- AlPd₂ScLa (I-4m2): ML-r²SCAN luminous transmittance of a 10 nm thick film 35.3 %
- Ni₂Ga₁₂Zn₆Sc₃Ca₃ (P-62m): ML-r²SCAN luminous transmittance of a 10 nm thick film 17.2 %
- Al₃Pd₄Y (R-3m): ML-r²SCAN luminous transmittance of a 10 nm thick film 44.3 %
- Pu3Te2S (P-3m1): ML-r²SCAN+rVV10 luminous transmittance of a 10 nm thick film 53.9 %
- Mg₂ScGe (P4/mmm): ML-r²SCAN luminous transmittance of a 10 nm thick film 21.7 %
- Rb8CaIn13Si10 (P-3m1): ML-r²SCAN luminous transmittance of a 10 nm thick film 31.1 %
- Ir₃BiGa₂Mn₂ (P6₃/mcm): ML-r²SCAN luminous transmittance of a 10 nm thick film 24.5 %
- Y6NiO5 (P4/nmm): ML-r²SCAN luminous transmittance of a 10 nm thick film 56.0 %
- SrLa2RhGa (P4/mmm): ML-r²SCAN luminous transmittance of a 10 nm thick film 30.9 %
- Au₂Pt₃NiZr₆Mg (C2): ML-r²SCAN+rVV10 luminous transmittance of a 10 nm thick film 25.7 %
- Al₄AgSc (F-43m): ML-r²SCAN luminous transmittance of a 10 nm thick film 14.8 %
- AlScB₄ (P-1): ML-r²SCAN luminous transmittance of a 10 nm thick film 33.2 %
- AlTa₁₅ (Pm-3m): ML-r²SCAN luminous transmittance of a 10 nm thick film 31.9 %
- LaY₂S (Amm2): ML-r²SCAN+rVV10 luminous transmittance of a 10 nm thick film 33.9 %
- Co6SiGe2Pd18 (P-421m): ML-r²SCAN luminous transmittance of a 10 nm thick film 20.8 %
- Pt₄₅Ni₃Mg₄Li₈ (P4/mmm): ML-r²SCAN luminous transmittance of a 10 nm thick film 20.2 %